amorphous Ge$_{0.14}$Sb$_{0.61}$Se$_{0.25}$ | ML-r²SCAN+rVV10 (remark: a learned potential made the glass) | Young's modulus 30 GPa
amorphous Si$_{0.82}$Ti$_{0.12}$Sr$_{0.06}$O$_{1.94}$ | ML-r²SCAN+rVV10 (remark: a learned potential made the glass) | Young's modulus 63 GPa
InGaP (In content 50%)–In$_{0.4375}$Al$_{0.5625}$As$_{0.4375}$P$_{0.5625}$ heterointerface on Al$_{0.0625}$Ga$_{0.9375}$Sb(001) | ML-HSE06 with spin–orbit coupling (remark: this method failed a lab check) | electron barrier from the first layer into the second 0.3 eV
barium calcium tungsten oxide (Ba$_2$CaWO$_6$) [I4/m, No. 87], H interstitial defect, under the most favorable growth conditions for the defect | ML-r²SCAN with HSE06 band edges (remark: further charges may be stable) | formation energy with Fermi level in mid gap 0.4 eV
La2Y4In3N9 [P6/mmm] | ML-DFT-HSE06 | predicted band gap 1.5 eV
manganese nickel silicide (Mn$_3$Ni$_6$Si$_2$) [Pm, No. 6] | ML-DFT-r2SCAN | predicted band gap 0.0 eV
cesium potassium tin sulfide (CsKSnS$_3$) [P$\bar{1}$, No. 2] | ML-r²SCAN+rVV10 | hole mass 4 m_e
AgYS2 [R-3m] | ML-GW (G0W0@r²SCAN) | predicted band gap 3.2 eV
cobalt chromium fluoride (CoCr$_2$F$_8$) [I$\bar{4}$2m, No. 121] | ML-r²SCAN+U (remark: without LO-TO splitting) | highest zone-center phonon 624 cm-1
amorphous Ga51Sn39Hf10 oxide | ML-DFT-r2SCAN (remark: a learned potential made the glass) | static dielectric constant 14
yttrium gold germanide (YAu$_2$Ge$_2$) [I4/mmm, No. 139] | ML-DFT-r2SCAN | resistivity at 300 K 28 μΩ cm
lead zirconium selenide (PbZrSe$_4$) [I4$_1$/a, No. 88], (001) surface | an ML model of the study of adsorption in HSE06+D4 (starting from r²SCAN's structures) | adsorption energy of H by HSE06+D4 0.2 eV
amorphous Al$_2$O$_3$ with a CrMn overlayer, with 7 O/nm² at the interface | ML-DFT-r2SCAN (remark: a learned potential made the glass; this method failed a lab check) | effective work function 5.2 eV
cadmium zinc selenide (Cd$_2$ZnSe$_3$) [Imm2, No. 44], substitutional Ag on the Cd site, under the most favorable growth conditions for the defect | ML-r²SCAN+rVV10 with HSE06 band edges (remark: further charges may be stable) | formation energy with Fermi level in mid gap 0.5 eV
ScCo/CdZnTe$_2$(110) stack | ML-DFT-r2SCAN | interface energy 0.2 J/m²
rubidium niobium selenide (RbNbSe$_2$) [P6$_3$/mmc, No. 194] | ML-DFT-HSE06 | electronic permittivity 11
Mg(0001) on NbN(110) (rock salt structure) | ML-r²SCAN+rVV10 (remark: this method failed a lab check) | work of separation 2.4 J/m²
amorphous Fe$_{0.69}$Ta$_{0.07}$Si$_{0.24}$ | ML-DFT-r2SCAN (remark: a learned potential made the glass; the modulus is about 15% above a fully relaxed glass's) | Young's modulus 163 GPa
KNbO3/BiGaO3 on CaZr0.5Ge0.5O3(001) | an ML model of a dielectric-dependent hybrid with spin–orbit coupling (remark: this method failed a lab check) | hole barrier from the first layer into the second -0.9 eV
barium aluminum fluoride (Ba$_3$Al$_2$F$_{12}$) [Pnnm, No. 58], substitutional In on the Al site | ML-DFT-HSE06 (remark: further charges may be stable) | transition level above valence band (0/-1) 7.0 eV
amorphous Ge$_{0.22}$As$_{0.06}$Te$_{0.36}$Se$_{0.36}$ | ML-DFT-r2SCAN (remark: a learned potential made the glass) | static dielectric constant 15
Mn6Nb8Sb3Se14S6 [Fd-3m] | ML-DFT-r2SCAN | shear modulus 31 GPa
Y7NiSe5 [Cmcm] | ML-DFT-HSE06 | predicted band gap 0.0 eV
yttrium ruthenium antimonide (Y$_3$RuSb$_4$) [Pmc2$_1$, No. 26], (010) surface | ML-r²SCAN+rVV10 | work function 4.1 eV